Q: What does ML-r2SCAN with HSE06's shift give for glassy indium tin tungsten gallium oxide (Sn/(In+Sn+W+Ga) = 0.35, W/(In+Sn+W+Ga) = 0.15, Ga/(In+Sn+W+Ga) = 0.08) (remark: a learned potential made the glass; this method failed a lab check)?
A: The estimated Tauc band gap is 3.13 eV.